Estimates, from a fitted model

Columns: ML-estimated band gap [electron volts]; ML-estimated Debye temperature Θ_D [kelvin]; ML-estimated compression modulus [GPa]; ML-estimated thermal conductivity λ [W/(cm K)]; ML-estimated melting point [K]
Nd0.12La1.88V2IO9: 3.45, 334, 86, 0.0197, 1664
CaMg1.5Zn0.5N2 (P-3m1): 2.84, 595, 107, 0.054, 1645
LiSbWO6: 3.56, 478, 128, 0.062, 1444
Ga0.9Hg0.1Sb0.74S0.26: 0.78, 245, 58, 0.0229, 970
GaBrO: 4.35, 230, 28.9, 0.0462, 998
BaSb2As: 0.39, 186, 34.8, 0.0089, 1091
BiRbSe3Zn: 1.38, 159, 22.4, 0.0053, 989
Y0.6La1.4Ir3O9: 0.27, 365, 176, 0.0391, 1765
H6IrNa2O6 (P-3): 1.70, 349, 36.2, 0.0208, 648
Si0.2Pt0.8O2: 1.76, 430, 244, 0.195, 1535
K2AgSbBr4.29I1.71: 2.26, 134, 17.8, 0.00300, 681
Ag2ZnSn0.1Ge0.9S4: 2.44, 252, 61, 0.0073, 1180
LaTiO2.28N0.66: 2.25, 496, 167, 0.0368, 2306
Eu0.4Pb0.6O: 1.41, 207, 44.3, 0.0216, 1448
Bi4Ge0.41Si2.59O12: 4.33, 362, 71, 0.0246, 1472
Ir0.06Sb0.94I3: 1.88, 109, 10.3, 0.00469, 494
AlAs0.99N0.01: 2.12, 391, 75, 0.448, 1892
Ba3B0.36Sb1.64S6: 2.32, 194, 31.6, 0.0068, 1280
RbYCdSe3: 2.53, 184, 28.0, 0.0109, 1361
CsHoGeS4 (P212121): 3.20, 203, 24.7, 0.0102, 1328
Cu3VSe2Te2 (No. 35): 0.84, 227, 37.4, 0.0233, 1139
GaSnAsSe: 0.74, 219, 40.3, 0.0421, 1001
Rb0.4Li1.6O: 4.95, 481, 51, 0.0321, 1197
Sr2CdMoO6 (No. 14): 2.67, 384, 127, 0.0210, 1900
ZnCu3S7P2: 2.55, 311, 64, 0.0164, 1090
ErIO: 4.46, 201, 41.5, 0.0307, 1727
Ca3.59La0.41Bi3: 0.34, 191, 40.3, 0.0091, 1592
SrHfCdS4: 2.51, 247, 58, 0.0120, 1482
O4PdRb2: 1.71, 218, 32.6, 0.0171, 915
Rb2.88Cs0.12PrBr6: 4.97, 125, 13.1, 0.0054, 966
Zn0.3Cd0.7Te: 1.70, 176, 43.6, 0.0257, 1291
Sn2SbPbSe2Br5: 1.86, 137, 20.4, 0.00374, 605